SnPdCu2Se4 (space group #121) by ML-r2SCAN → plasma frequency 2.92 eV
PdScB (space group #12) by ML-r2SCAN → plasma frequency 4.12 eV
PdAg4Au5 (space group P-1) by ML-r2SCAN → plasma frequency 7.14 eV
InNi4 (space group #87) by ML-r2SCAN → plasma frequency 4.98 eV